Surrogate-model predictions

monoclinic Ni3Sn4(001)/tetragonal TeO2(100) junction by surrogate r2SCAN+rVV10 (remark: this method failed a lab check: work of separation) => separation work 0.59 J/m2
hexagonal Er(10-10)/orthorhombic Al4CO4(010) junction by surrogate r2SCAN+rVV10 (remark: this method failed a lab check: work of separation) => separation work 2.05 J/m2
hexagonal MgB2(10-11)/hexagonal YCu5(0001) junction by surrogate r2SCAN+rVV10 => separation work 2.8 J/m2
Pm-3m HfIr3(100) on Fm-3m LiCl(100) by surrogate r2SCAN+rVV10 (remark: this method failed a lab check: work of separation) => separation work 0.7 J/m2
P-3m1 Ta2C(0001) on P6/mmm TiB2(0001) by surrogate r2SCAN+rVV10 => separation work 7.89 J/m2
rhombohedral PtCoO2(01-12)/tetragonal InGaAs2(100) [zincblende (110)] junction by surrogate r2SCAN+rVV10 (remark: this method failed a lab check: work of separation) => separation work 1.48 J/m2
cubic NdZn(100)/hexagonal MnAs(10-10) junction by surrogate r2SCAN+rVV10 => separation work 2.43 J/m2
R-3m NaErS2(10-14) on Aem2 Bi2TeO5(100) by surrogate r2SCAN+rVV10 => separation work 0.65 J/m2
cubic ScS(100)/cubic LaZn(110) junction by surrogate r2SCAN+rVV10 => separation work 1.24 J/m2
Pm-3m TlCl(100) on P-4m2 Ga2AsP(100) [zincblende (110)] by surrogate r2SCAN+rVV10 => separation work 0.27 J/m2
cubic NdHg(110)/cubic Ag(111) junction by surrogate r2SCAN+rVV10 => separation work 1.85 J/m2
hexagonal V2AlC(0001)/cubic LuPd(100) junction by surrogate r2SCAN+rVV10 => separation work 3.63 J/m2
hexagonal YCu5(0001)/cubic CoGa(110) junction by surrogate r2SCAN+rVV10 => separation work 3.3 J/m2
tetragonal Hf3Si2(100)/rhombohedral RbHoO2(0001) junction by surrogate r2SCAN+rVV10 (remark: this method failed a lab check: work of separation) => separation work 0.36 J/m2
Sr-terminated SrHfO3(101) with an Au(001) overlayer by surrogate r2SCAN+rVV10 (remark: this method failed a lab check: a work of adhesion's change between two substrates) => ideal work of separation (W_sep) 0.95 J/m2
hexagonal TiSe(10-10)/cubic YPtSb(110) junction by surrogate r2SCAN+rVV10 (remark: this method failed a lab check: work of separation) => separation work 1.57 J/m2